Surrogate-model predictions

According to estimated r²SCAN+rVV10, a Pnma PtSi(011)/R-3m Al4C3(0001) stack (remark: this method failed a lab check: work of separation) has an ideal work of separation of 1.84 J m-2. According to estimated r²SCAN+rVV10, a Pm-3n Cr3Si(100)/P4/nmm LaSF(001) stack (remark: this method failed a lab check: work of separation) has an ideal work of separation of 1.49 J m-2. According to estimated r²SCAN+rVV10, a Cmcm ScSi(010)/R-3m Bi4Se3(0001) stack has an ideal work of separation of 1.19 J m-2. At the estimated r²SCAN+rVV10 level, Ca-terminated orthorhombic perovskite-type CaSnO3(010) with a CuZn(110) overlayer (remark: this method failed a lab check: a work of adhesion's change between two substrates) shows an ideal work of separation of 0.96 J m-2. According to estimated r²SCAN+rVV10, a P4/mmm MnPt(110)/Pm-3m LaPb3(100) stack has an ideal work of separation of 2.25 J m-2. At the estimated r²SCAN+rVV10 level, Pm-3m NdHg(110) on Ibam V6Si5(011) shows an ideal work of separation of 2.43 J m-2. At the estimated r²SCAN+rVV10 level, a F-43m HoNiSb(110)/I-42d CuGaS2(110) stack shows an ideal work of separation of 1.32 J m-2. At the estimated r²SCAN+rVV10 level, a Pm-3n Mo3Si(111)/Pnma PdGe(011) stack shows an ideal work of separation of 3.58 J m-2. According to estimated r²SCAN+rVV10, a Pm-3m HoHg(110)/I4_1md NbP(101) stack has an ideal work of separation of 2.84 J m-2. According to estimated r²SCAN+rVV10, an I4_1md TaAs(101)/Pm-3m LaPd3(100) stack has an ideal work of separation of 3.18 J m-2. At the estimated r²SCAN+rVV10 level, a P6_3/mmc Be(0001)/P6/mmm ZrB2(10-11) stack shows an ideal work of separation of 2.91 J m-2. According to estimated r²SCAN+rVV10, a Pm-3m NdCd(100)/P2_1/c ZnAs2(100) stack (remark: this method failed a lab check: work of separation) has an ideal work of separation of 2.33 J m-2. At the estimated r²SCAN+rVV10 level, a P6_3/mmc Be(0001)/C2/m Ni3Sn4(100) stack shows an ideal work of separation of 2.77 J m-2. At the estimated r²SCAN+rVV10 level, an I4_1/amd Sn(100)/Pbcn CaNb2O6(100) stack (remark: this method failed a lab check: work of separation) shows an ideal work of separation of 0.34 J m-2. At the estimated r²SCAN+rVV10 level, C2/c Cu6Sn5(001) on F-43m ScNiSb(110) (remark: this method failed a lab check: work of separation) shows an ideal work of separation of 1.9 J m-2. At the estimated r²SCAN+rVV10 level, an I4/mcm Pt3Ge(211)/Fm-3m TiN(100) stack shows an ideal work of separation of 2.06 J m-2. At the estimated r²SCAN+rVV10 level, rhenium trioxide-type ReO3(110) with a Cr(110) overlayer (remark: this method has passed no lab check, and failed one on pairs that react) shows an ideal work of separation of 2.44 J m-2. At the estimated r²SCAN+rVV10 level, a Fm-3m Li2Te(110)/Pnma Sb2S3(100) stack shows an ideal work of separation of 0.29 J m-2. At the estimated r²SCAN+rVV10 level, a Fm-3m YB12(100)/I4/mmm In(110) stack shows an ideal work of separation of 1.97 J m-2. According to estimated r²SCAN+rVV10, an Im-3m Nb(110)/P6_3/mmc Mg(0001) stack has an ideal work of separation of 2.57 J m-2. According to estimated r²SCAN+rVV10, a C2/m CuAl(11-2)/Pmna PdP2O6(010) stack (remark: this method failed a lab check: work of separation) has an ideal work of separation of 1.23 J m-2. According to estimated r²SCAN+rVV10, a P2_1/c La2SiO5(100)/Pnma GdAlO3(001) stack has an ideal work of separation of 1.35 J m-2. According to estimated r²SCAN+rVV10, a R-3m Bi2Se3(0001)/I-42d CuGaS2(110) stack has an ideal work of separation of 0.29 J m-2. At the estimated r²SCAN+rVV10 level, a P6_3/mmc Co(10-10)/Imm2 Cu2SnTe3(010) stack shows an ideal work of separation of 1.64 J m-2. At the estimated r²SCAN+rVV10 level, an I4/mcm V5Si3(110)/Im-3m Nb(111) stack shows an ideal work of separation of 4.5 J m-2. At the estimated r²SCAN+rVV10 level, Pm-3m LuMg(110) on P63mc ZnO(10-10) (remark: this method failed a lab check: work of separation) shows an ideal work of separation of 3.11 J m-2. According to estimated r²SCAN+rVV10, Pnma CoB(001) on P-31m Li2ZrF6(10-10) (remark: this method failed a lab check: work of separation) has an ideal work of separation of 0.61 J m-2. At the estimated r²SCAN+rVV10 level, ruthenium diboride-type OsB2(110) with a Co(0001) overlayer (remark: this method has passed no lab check, and failed one on pairs that react) shows an ideal work of separation of 3.93 J m-2. According to estimated r²SCAN+rVV10, a P4/mmm MnIr(112)/Pnma YScO3(110) stack (remark: this method failed a lab check: work of separation) has an ideal work of separation of 1.69 J m-2. At the estimated r²SCAN+rVV10 level, P6/mmm LaCu2(0001) on P-6m2 MoP(10-11) shows an ideal work of separation of 3.06 J m-2. According to estimated r²SCAN+rVV10, an Im-3m Li(100)/P2_1/c LaVO4(010) stack (remark: this method failed a lab check: work of separation) has an ideal work of separation of 1.35 J m-2. According to estimated r²SCAN+rVV10, a P6_3/mmc PtSb(10-11)/Fm-3m LiH(100) stack (remark: this method failed a lab check: work of separation) has an ideal work of separation of 1.26 J m-2.